1. LaIn$_{3}$MoRh (space group P$\bar{6}$m2): ML-r2SCAN G 43.5 GPa
2. Ba$_{3}$Cr on top of a-ZrO$_{2}$: ML-r2SCAN (remark: a learned potential made the glass; this method failed a lab check) effective metal work function 3.56 eV
3. PbZr$_{0.75}$Ti$_{0.25}$O$_{3}$/PbTi$_{0.75}$Ge$_{0.25}$O$_{3}$ heterostructure on K$_{0.5}$Na$_{0.5}$NbO$_{3}$(001): an ML model of a dielectric-dependent hybrid + SOC (remark: this method failed a lab check) conduction band step from PbZr$_{0.75}$Ti$_{0.25}$O$_{3}$ to PbTi$_{0.75}$Ge$_{0.25}$O$_{3}$ -0.52 eV
4. PdSnTeO6 (space group P-31c): ML-r2SCAN (remark: without LO-TO splitting) highest-frequency Γ mode without LO–TO splitting 686 cm⁻¹
5. H$_{16}$C$_{18}$NF$_{15}$(01$\bar{2}$) surface (space group P1): ML-r2SCAN ionization energy 6.33 eV
6. KIrNiSiAs (space group Imm2), (010) surface: an ML model of the study of adsorption in HSE06 (starting from r2SCAN's structures) DFT-HSE06 adsorption energy of atomic carbon 4.47 eV
7. TiC(100) (Fm$\bar{3}$m) on a 6H SiC(0001)B substrate: ML-r2SCAN+rVV10 (remark: this method failed a lab check) W$_{sep}$ 3.43 J/m^2
8. lanthanum scandate (LaScO$_{3}$) (space group Pnma): ML-HSE06 electronic contribution to the dielectric constant 4.29
9. Zr$_{2}$W$_{3}$Mo (space group R$\bar{3}$m): ML-r2SCAN incompressibility 218 GPa
10. YPd$_{6}$Cu$_{5}$ (space group Cmmm): ML-r2SCAN ħω_p 4.41 eV
11. BaMoO$_{3}$(111) (Pm$\bar{3}$m)/CaSnO$_{3}$(0001) (R$\bar{3}$): ML-r2SCAN+rVV10 with HSE06 band edges (remark: this method failed a lab check) Schottky barrier height for electrons -0.13 eV
12. Ba$_{2}$SnSF$_{6}$ (space group Cc): ML-r2SCAN static ε$_{r}$ 10.6